Tl2S(H2P2O7)2·2H2O in P-1, No. 2 by ML-r2SCAN meta-GGA (remark: without LO-TO splitting) => maximum zone-center phonon frequency (no LO-TO splitting) 3386 cm-1
MgHg3S4 in P-43m by ML-r2SCAN+rVV10 (remark: without LO-TO splitting) => maximum zone-center phonon frequency (no LO-TO splitting) 341 cm-1
Ca3Ni in Pnma by ML-r2SCAN meta-GGA (remark: without LO-TO splitting) => maximum zone-center phonon frequency (no LO-TO splitting) 220 cm-1
FrSrGeIF6 in Imma by ML-r2SCAN meta-GGA (remark: without LO-TO splitting) => maximum zone-center phonon frequency (no LO-TO splitting) 631 cm-1
Ge2OSe in R3m, No. 160 by ML-r2SCAN+rVV10 (remark: without LO-TO splitting) => maximum zone-center phonon frequency (no LO-TO splitting) 530 cm-1
Cs6Cr2O7 in P21/c by ML-r2SCAN+U (remark: without LO-TO splitting) => maximum zone-center phonon frequency (no LO-TO splitting) 782 cm-1
Cu2HgLu2Se5 in P3m1, No. 156 by ML-HSEsol (remark: without LO-TO splitting) => maximum zone-center phonon frequency (no LO-TO splitting) 225 cm-1
Ni2Pd3Pt10Rh5 in Amm2, No. 38 by ML-r2SCAN meta-GGA (remark: without LO-TO splitting) => maximum zone-center phonon frequency (no LO-TO splitting) 236 cm-1
Hf4MgGaCu4 in P4/mbm by ML-r2SCAN meta-GGA (remark: without LO-TO splitting) => maximum zone-center phonon frequency (no LO-TO splitting) 268 cm-1
Ba3Cr2O6 in C2/c, No. 15 by ML-r2SCAN meta-GGA (remark: without LO-TO splitting) => maximum zone-center phonon frequency (no LO-TO splitting) 639 cm-1
Li4Y3BiF16 in P-4 by ML-r2SCAN meta-GGA (remark: without LO-TO splitting) => maximum zone-center phonon frequency (no LO-TO splitting) 516 cm-1
Si4ON4 in Pmc21 by ML-r2SCAN meta-GGA (remark: without LO-TO splitting) => maximum zone-center phonon frequency (no LO-TO splitting) 1104 cm-1
AgMg2AlSe4 in I-42m by ML-r2SCAN meta-GGA (remark: without LO-TO splitting) => maximum zone-center phonon frequency (no LO-TO splitting) 355 cm-1
KMn8O26Se6Sn in C2/c, No. 15 by ML-r2SCAN+U (remark: without LO-TO splitting) => maximum zone-center phonon frequency (no LO-TO splitting) 857 cm-1
ZrSn3 in Pm-3m by ML-r2SCAN meta-GGA (remark: without LO-TO splitting) => maximum zone-center phonon frequency (no LO-TO splitting) 161 cm-1
AlBCu2Te4 in I-4, No. 82 by ML-r2SCAN meta-GGA (remark: without LO-TO splitting) => maximum zone-center phonon frequency (no LO-TO splitting) 484 cm-1
GaInS3 in Cc, No. 9 by ML-r2SCAN+rVV10 (remark: without LO-TO splitting) => maximum zone-center phonon frequency (no LO-TO splitting) 392 cm-1
PtS2O5 in C2/c by ML-r2SCAN+rVV10 (remark: without LO-TO splitting) => maximum zone-center phonon frequency (no LO-TO splitting) 1103 cm-1
Li2O3Si in Cmc21, No. 36 by ML-HSE06 hybrid DFT (remark: without LO-TO splitting) => maximum zone-center phonon frequency (no LO-TO splitting) 1046 cm-1
F6RhSc in R-3, No. 148 by ML-r2SCAN meta-GGA (remark: without LO-TO splitting) => maximum zone-center phonon frequency (no LO-TO splitting) 627 cm-1
PH38C23N5O13 in Cmcm by ML-r2SCAN meta-GGA (remark: without LO-TO splitting) => maximum zone-center phonon frequency (no LO-TO splitting) 3479 cm-1
In2WN4 in R-3 by ML-r2SCAN meta-GGA (remark: without LO-TO splitting) => maximum zone-center phonon frequency (no LO-TO splitting) 990 cm-1
Ba3ZrSc2GeO9 in R3 by ML-r2SCAN meta-GGA (remark: without LO-TO splitting) => maximum zone-center phonon frequency (no LO-TO splitting) 735 cm-1
Ir3Sb in P63/m, No. 176 by ML-r2SCAN meta-GGA (remark: without LO-TO splitting) => maximum zone-center phonon frequency (no LO-TO splitting) 203 cm-1